Compound & Method & Remark & Electron barrier [eV] \\
\hline
single-layer ZrNCl in contact with Td-WTe2 & ML-r2SCAN+rVV10 with HSE06 band edges & this method failed a lab check & 0.21 \\
monolayer PbI2 on Pd(110) & ML-r2SCAN+rVV10 with HSE06 band edges & this method failed a lab check & 0.88 \\